In place of calculations or measurements, all entries below give a machine-learned model's estimate of what the named method would yield. Some random noise has been added.

Density functional theory with ML-estimated HSE06 puts the neutral binding energy (referenced to the two isolated neutral defects, positive if pairing is favoured) for S on the O sublattice and Ca occupying one Si site on neighbouring sites in ZrSiO4 at about 3.0 eV.
If ML-estimated HSE06 is used for the nearest-neighbour pair of Sc at an interstitial site and Bi at a site normally held by S in bulk 2H-MoS2, the resulting binding energy (neutral pair relative to its separate neutral parts, positive if bound) is about 0.7 eV.
At the ML-estimated HSE06 level, the defect-defect binding energy for a defect pair in monolayer MoTe2 with an extra O atom on the monolayer next to an extra Li atom on the monolayer (remark: all defects neutral) is about 1.35 eV.
Within the ML-estimated HSE06 approximation, the pair dissociation energy (energy needed to split the neutral pair into isolated neutral defects) for one Cl atom in an interstitial position with Pd substituting for B as its nearest neighbour in bulk hexagonal BN takes the value about 1.6 eV.
At the ML-estimated HSE06 level, the pair dissociation energy (energy needed to split the neutral pair into isolated neutral defects) for a complex of an empty N lattice site and substitutional Ag on the Al site at nearest-neighbour separation in AlN is 5.91 eV.
Entry for As occupying one Se site and Ag at an interstitial site on neighbouring sites in bulk 2H-WSe2 (remark: all defects neutral): ML-estimated HSE06 binding energy = about 1.5 eV.
With ML-estimated HSE06, the binding energy (energy released when two neutral defects form a neutral pair) for interstitial H adjacent to interstitial Mn in bulk hexagonal BN is about 2.40 eV.
Turning to Pd on the Be sublattice and an interstitial Zr atom on neighbouring sites in wurtzite BeO (remark: all defects neutral), the ML-estimated HSE06 binding energy amounts to about 4.50 eV.
According to ML-estimated HSE06, the neutral-state binding energy for an extra S atom between lattice sites with a single Ta interstitial as its nearest neighbour in GaSb (F-43m) equals 0.1 eV.
The defect binding energy (pair and separate parts all uncharged, positive means bound) for the Ga_Ge substitutional defect directly beside the Al_i defect in rutile GeO2, according to ML-estimated HSE06, is 4.5 eV.
Turning to a pair of adjacent defects in GeO2 (P42/mnm) comprising W substituting for Ge and interstitial Pt (remark: all defects neutral), the ML-estimated HSE06 defect-defect binding energy amounts to about 3.2 eV.
Here the pairing energy (isolated neutral defects minus neutral pair, positive if bound) for Zr substituting for W and the Nb-on-W substitution in adjacent positions in the WS2 (P63/mmc) lattice is given by ML-estimated HSE06 as 0.2 eV.
In ML-estimated HSE06, the defect-pair binding energy (all species neutral, positive for attraction) associated with diamond containing Cl at an interstitial site and a substitutional Bi atom as nearest neighbours is 3.80 eV.
The predicted defect binding energy (pair and separate parts all uncharged, positive means bound) for the vanadium interstitial as a nearest neighbour of N substituting for O in rutile TiO2, using ML-estimated HSE06, is 3.1 eV.
This section concerns F substituting for O and substitutional F on the O site side by side in Sc2O3 (Ia-3), whose binding energy (separated minus paired, all defects neutral) in ML-estimated HSE06 is 0.1 eV.
The predicted neutral-state binding energy for a complex of Bi on the O sublattice and an extra Mn atom between lattice sites at nearest-neighbour separation in bixbyite In2O3, using ML-estimated HSE06, is about 1.1 eV.
